A fitted model's guesses for known or invented materials (not simulated directly).

ML-r²SCAN run on DySeF in P21/c finished: electronic permittivity = 5.06
ML-r²SCAN+rVV10 run on Im-3m Li(110) on P213 PtAl(111) (remark: this method failed a lab check) finished: work of separation = 2.64 J/m²
ML-r²SCAN run on Cs₄KCu₃F₁₂ in I4/mmm, #139 finished: estimated band gap = 0.14 eV
ML-r²SCAN run on CrZn₃ (010) in C2/m, #12 finished: work function = 4.43 eV
ML-RPBE run on Ti4CN in R-3m, (10-11) surface finished: adsorption energy of H by RPBE = -1.25 eV
ML-r²SCAN run on film of Cr₃Ge on InGaAs₂(110) finished: interface energy = 1.71 J/m²
ML-r²SCAN+rVV10 run on non-crystalline Hf–Al–La–O (28.2 at.% Hf, 3.8 at.% Al, 2.4 at.% La and 65.6 at.% O) (remark: a learned potential made the glass) finished: Young's modulus = 144 GPa
ML-r²SCAN with HSE06 band edges run on Cu2MgGeSbS3 in P21/c, Sb vacancy, in the growth that favours it most (remark: further charges may be stable) finished: formation energy with Fermi level in mid gap = 1.38 eV
ML-r²SCAN+rVV10 run on HgGe₂(CO₃)₂F₂ in P2, #3 finished: hole mass = 2.15 m_e
ML-r²SCAN+U run on columbite NiNb₂O₆ finished: bulk modulus = 169 GPa
ML-r²SCAN run on amorphous SiO2/HfO2 with an oxide layer of 50% Ge and 50% Sr (remark: a learned potential made the glass; this method failed a lab check; the HfO2 is largely crystalline) finished: threshold shift = -0.633 V
ML-r²SCAN with HSE06's shift run on non-crystalline Al–Zr–Hf–O (23 at.% Al, 12.3 at.% Zr, 1.9 at.% Hf and 62.8 at.% O) (remark: a learned potential made the glass; this method failed a lab check) finished: estimated Tauc gap = 5.48 eV
ML-r²SCAN run on MgAlVS4 in Imma finished: mean electron mass = 1.35 electron masses
ML-r²SCAN+rVV10 run on Ca(001) on TiC(110) (rock salt structure) (remark: this method failed a lab check) finished: work of separation = 2.60 J/m²
ML-r²SCAN+rVV10 run on silver(111) bonded to 4H-type silicon carbide (101̄0) (remark: this method failed a lab check) finished: work of separation = 2.11 J/m²
an ML model of the study of adsorption in HSE06+D4 (starting from r²SCAN+rVV10's structures) run on TeBi in P212121, (011) surface finished: adsorption energy of CO by HSE06+D4 = -0.17 eV
ML-r²SCAN+rVV10 run on non-crystalline GeAsS (atomic ratio Ge:As:S = 23:19:58) (remark: a learned potential made the glass) finished: formation energy = -0.20 eV/atom
ML-r²SCAN with HSE06 band edges run on film of nickel arsenide on gallium nitride (101̄0) (remark: this method failed a lab check) finished: electron barrier = 1.11 eV
ML-r²SCAN run on Y₃Ag₄ScS₈ in R3̄m, #166 finished: static permittivity = 23.7
ML-r²SCAN run on Ag5In2F12 in C2/m finished: mean electron mass = 11.9 electron masses
ML-r²SCAN+rVV10 run on K₇RbCa₄Hg₄Cl₂₄ in Cm, #8 finished: mean electron mass = 0.78 electron masses
ML-r²SCAN run on Gd₂SiO₅ in Cmc2₁, #36 finished: mean electron mass = 6.3 electron masses
ML-r²SCAN run on Fe₉Mg (101̄7) in R3̄m, #166 finished: work function = 3.95 eV
ML-HSE06 run on Y3Ga5ZrO14 in P321, O vacancy (remark: further charges may be stable) finished: transition level above valence band (+1/0) = 3.26 eV